# Machine-learning estimates for possibly hypothetical materials

Be27PoS26 in R3m, (11-20) surface / ML-r2SCAN meta-GGA / surface energy γ 0.62 J m⁻²